Compound  Symmetry  Theory  Predicted energy gap [eV]
U3Fr2S8  C2/m, #12  ML-HSE06  0.67
MnY2SrS5  I4/mcm, #140  ML-HSE06  2.19
nickel tungstate (NiWO4)  R3, #146  ML-HSE06  4.08
WTl5O6  C2/m, #12  ML-HSE06  1.24
BaCuO5Ir  C2/c, #15  ML-HSE06  0.90
Mg3Zn2Cd14Se17S2  P1  ML-G0W0 with spin-orbit coupling  2.17
lanthanum(III) tungstate (La2W3O12)  Ia-3d, #230  ML-HSE06  6.10
Y2Ba3H2O5  Imm2, #44  ML-HSE06  4.66
ZnTh2La2SiO10  Cm, #8  ML-HSE06  5.14
Os6FeAl4Ti4Mg  P-42m, #111  ML-HSE06  0.13
In4Ta2FeCu  Cmcm, #63  ML-HSE06  0.00
ordered W0.25Mo0.75Se0.5S1.5  P-6m2, #187  ML-HSE06  1.08